Estimated by a model fitted to DFT

Within surrogate r²SCAN+rVV10, cubic scandium fluoride (100) covered by L12 trinickel silicide (111) (remark: this method failed a lab check: work of separation) is found to have an interface separation energy of 0.4 J m⁻². Within surrogate r²SCAN+rVV10, tetragonal tin(110) covered by C15 ScNi₂(111) is found to have an interface separation energy of 2.7 J m⁻². Pm-3m Ni3Si(100) on I4/mmm BaO2(001) was studied in surrogate r²SCAN+rVV10 (remark: this method failed a lab check: work of separation), where its interface separation energy equals 3.5 J m⁻². Within surrogate r²SCAN+rVV10, Cmc21 Rb2S3(110) on Fm-3m GeTe(111) is found to have an interface separation energy of 0.4 J m⁻². Within surrogate r²SCAN+rVV10, cubic strontium titanate (100) covered by orthorhombic nickel germanide (001) (remark: this method failed a lab check: work of separation) is found to have an interface separation energy of 1 J m⁻². Within surrogate r²SCAN+rVV10, tetragonal cadmium tin phosphide (101) covered by cubic indium arsenide (110) is found to have an interface separation energy of 0.9 J m⁻². Within surrogate r²SCAN+rVV10, tetragonal niobium phosphide (103) covered by tetragonal MnIr(112) is found to have an interface separation energy of 3.4 J m⁻². Within surrogate r²SCAN+rVV10, rock-salt neodymium antimonide (100) covered by cubic niobium-tin(110) is found to have an interface separation energy of 2.2 J m⁻². Within surrogate r²SCAN+rVV10, tin selenide (100) [Pnma] covered by monoclinic yttrium orthosilicate (111̄) is found to have an interface separation energy of 0.6 J m⁻². Within surrogate r²SCAN+rVV10, tetragonal titanium aluminide (101) covered by trigonal discandium carbide (0001) is found to have an interface separation energy of 3 J m⁻². Within surrogate r²SCAN+rVV10, P3121 Te(10-10) on Cmcm CaSO4(001) is found to have an interface separation energy of 0.2 J m⁻². Within surrogate r²SCAN+rVV10, orthorhombic silver copper sulfide (110) covered by Mn5Si3-type Y₅Si₃(101̄0) (remark: this method failed a lab check: work of separation) is found to have an interface separation energy of 3 J m⁻². Within surrogate r²SCAN+rVV10, I4/mcm CoSn2(100) on P21/m ZrSe3(001) (remark: this method failed a lab check: work of separation) is found to have an interface separation energy of 0.5 J m⁻². antifluorite potassium telluride (111) covered by rhombohedral calcium carbonate (0001) was studied in surrogate r²SCAN+rVV10, where its interface separation energy equals 0.3 J m⁻². P213 RhSi(111) on Pbam Y4C5(010) was studied in surrogate r²SCAN+rVV10, where its interface separation energy equals 3.5 J m⁻². Within surrogate r²SCAN+rVV10, rhombohedral thallium antimony telluride (0001) covered by rhombohedral HgIn(112̄0) (remark: this method failed a lab check: work of separation) is found to have an interface separation energy of 0.6 J m⁻².